Rough figures, taken from calculations and perturbed at random

* h-boron nitride in P6₃/mmc, C atom occupying a B lattice site complexed with a C atom occupying a B lattice site (CB–CB): approximate HSE06 (1+/0) CTL above the VBM 3.4 eV
* gallium(III) nitride (GaN), Fe atom occupying a Ga lattice site complexed with interstitial Ga (Fe_Ga–Gaᵢ): approximate HSE06 (remark: Fe_Ga–Ga_i(+3) has rearranged away from the named sites; Fe_Ga–Ga_i(+2) has rearranged away from the named sites) (3+/2+) CTL above the VBM 0.43 eV
* alpha-Al2O3 in R-3c, Hf on Al's site next to La on Al's site: approximate HSE06 (0/1−) CTL above the VBM 7.69 eV
* α-calcium difluoride, F vacancy complexed with a F vacancy (VF–VF): approximate HSE06 (1+/0) CTL above the VBM 7.62 eV